Calculated results with some random noise added

Task: estimate the approximate HSE06 result for La on the Ca site paired with an extra, interstitial H atom in CaF2 (space group Fm-3m) (remark: La_Ca–H_i(+2) is lower with its parts further apart).
Answer: defect-pair binding energy for La_Ca(+1) + H_i(+1) → La_Ca–H_i(+2) -1.29 eV